Machine-learning estimates, not calculations

2H-MoS2, complex of N on the S site and Te replacing a S atom
functional: ML-predicted HSE06
binding energy of the complex formed via N_S(0) + Te_S(0) → N_S–Te_S(0): 0.2 eV

zinc-blende GaP, nearest-neighbour configuration of Te occupying one P site and one Mn atom in an interstitial position
functional: estimated HSE06
binding energy associated with Te_P(+1) + Mn_i(-1) → Te_P–Mn_i(0): 0.51 eV

wurtzite BeO, As substituting for O next to a Mo atom occupying a Be site
functional: ML-estimated HSE06
fixed-charge binding energy for As_O(0) + Mo_Be(+2) → As_O–Mo_Be(+2): 1.32 eV

β-Si3N4, defect pair of interstitial vanadium and the Si vacancy
functional: ML-predicted HSE06
complex binding energy (> 0 is attractive) for Fermi level in the middle of the gap: 5.4 eV

polar orthorhombic HfO2, La substituting for Hf and F occupying one O site on neighbouring sites
functional: ML-HSE06
binding energy for F_O(+1) + La_Hf(0) → F_O–La_Hf(+1): 0.25 eV

HfZrO4 in Pc, Sc replacing a Hf atom paired with Ta substituting for Zr, an ordered alloy
functional: ML-predicted HSE06
fixed-charge binding energy for Sc_Hf(0) + Ta_Zr(+1) → Sc_Hf–Ta_Zr(+1): 0.08 eV

quartz-type GeO2, Ti replacing a Ge atom paired with a Cl_i interstitial
functional: surrogate HSE06
defect-pair binding energy for Ti_Ge(0) + Cl_i(-1) → Ti_Ge–Cl_i(-1): 0.7 eV

wurtzite GaN, Y occupying one Ga site paired with substitutional Al on the Ga site at nearest-neighbour distance
functional: ML-predicted HSE06
binding energy (positive if they attract) (Al_Ga(0) + Y_Ga(0) → Al_Ga–Y_Ga(0)): 0.03 eV

wurtzite ZnO in P63mc, C_i interstitial paired with a Co_i interstitial
functional: ML-HSE06
binding energy with pair and constituents neutral: 0.55 eV

wurtzite AlN, complex of an extra, interstitial Fe atom and a N interstitial
functional: ML-estimated HSE06
binding energy (attraction positive) for Fe_i(0) + N_i(-3) → Fe_i–N_i(-3): 1.02 eV

cubic BAs in F-43m, complex of fluorine at an arsenic site and silicon substituting for arsenic
functional: ML-estimated HSE06
energy gain upon F_As(-1) + Si_As(-1) → F_As–Si_As(-2): 0.01 eV

zircon-type HfSiO4, Ba_Si-Mo_Si complex
functional: surrogate HSE06
reaction energy gain for Ba_Si(-2) + Mo_Si(+2) → Ba_Si–Mo_Si(0): 1.55 eV

zinc-blende GaAs, C on As's site next to interstitial F
functional: estimated HSE06
neutral binding energy: 1.14 eV

ZnTe in F-43m, Cu_Zn-Mn_i complex
functional: estimated HSE06
reaction energy gain for Cu_Zn(-1) + Mn_i(+1) → Cu_Zn–Mn_i(0): 0.65 eV

β-Ga2O3, 1NN complex of Be at a site normally held by Ga with one Nb atom in place of a host Ga atom
functional: ML-estimated HSE06
pair binding energy for a Fermi level at the conduction band's bottom: 0.15 eV

InGaZnO4 in P2/m, nearest-neighbour configuration of the Si-on-Ga substitution and P on the In sublattice, an ordered alloy
functional: surrogate HSE06
charge-conserving binding energy for P_In(0) + Si_Ga(+1) → P_In–Si_Ga(+1): 0.19 eV

zircon-type ZrSiO4, first-neighbour pair formed by C substituting for Si and one F atom in an interstitial position
functional: ML-predicted HSE06
association energy for C_Si(+1) + F_i(0) → C_Si–F_i(+1): 1.09 eV

bixbyite In2O3, nearest-neighbor pair of phosphorus at an oxygen site and fluorine replacing an oxygen atom
functional: estimated HSE06
pair binding energy at total charge +6: -1.28 eV

c-BN, complex of phosphorus on the nitrogen site and substitutional silicon on the nitrogen sublattice
functional: ML-HSE06
binding energy of the pair in charge state +1: 0.6 eV

3C-SiC, N_C-Sr_Si pair
functional: surrogate HSE06
fixed-charge binding energy for N_C(+1) + Sr_Si(0) → N_C–Sr_Si(+1): 1.38 eV

α-Al2O3, N at a site normally held by O and interstitial C side by side
functional: ML-HSE06
binding energy (attraction positive) for N_O(0) + C_i(+3) → N_O–C_i(+3): 4.16 eV

monoclinic ZrO2, Ga_Zr-Co_i pair
functional: surrogate HSE06
charge-conserving binding energy for Ga_Zr(-1) + Co_i(+3) → Ga_Zr–Co_i(+2): 1.53 eV

C in Fd-3m, complex of substitutional nickel on the carbon sublattice and a vacancy on the carbon site
functional: ML-HSE06
binding energy associated with Ni_C(-1) + v_C(-1) → Ni_C–v_C(-2): 7.59 eV

α-quartz SiO2, Se occupying one O site paired with Fe at an interstitial site at nearest-neighbour distance
functional: estimated HSE06
binding energy (attraction positive) for Se_O(0) + Fe_i(-1) → Se_O–Fe_i(-1): 0.75 eV

germanium, phosphorus substitutional adjacent to a vanadium substitutional
functional: surrogate DFT-HSE06
complex binding energy (positive means attraction) for (P(Ge)–vanadium(Ge))^× from P(Ge)^• + vanadium(Ge)′: 0.72 eV

zinc-blende GaSb in F-43m, B on Ga's site next to interstitial C
functional: estimated HSE06
pair binding energy (B_Ga(0) + C_i(-2) → B_Ga–C_i(-2)): 0.66 eV

zinc-blende SiGe, C_Ge-P_Ge complex, an ordered alloy
functional: estimated HSE06
energy released by the reaction C_Ge(0) + P_Ge(+1) + e⁻ → C_Ge–P_Ge(0): -0.05 eV

CaF2 in Fm-3m, Ge-on-Ca substitution in the first coordination shell of a vacancy on the Ca sublattice
functional: ML-HSE06
energy gain upon Ge_Ca(-2) + v_Ca(-2) → Ge_Ca–v_Ca(-4): -1.16 eV

diamond cubic Si in Fd-3m, Ge on the Si sublattice adjacent to one Pt atom in place of a host Si atom
functional: ML-predicted HSE06
complex binding energy for total charge -1: 0.01 eV

hexagonal La2O3, C-on-O substitution next to one Ga atom in place of a host O atom
functional: ML-predicted HSE06
binding energy (positive if they attract) (C_O(+6) + Ga_O(+2) → C_O–Ga_O(+8)): -0.62 eV

antiferrodistortive SrTiO3, Na on Sr's site next to interstitial Mn
functional: surrogate HSE06
binding energy (positive if they attract) (Na_Sr(-1) + Mn_i(+1) → Na_Sr–Mn_i(0)): 0.22 eV

2H-WS2 in P63/mmc, hydrogen interstitial beside titanium at a tungsten site
functional: ML-estimated HSE06
pair binding energy (Ti_W(-1) + H_i(+1) → Ti_W–H_i(0)): 0.93 eV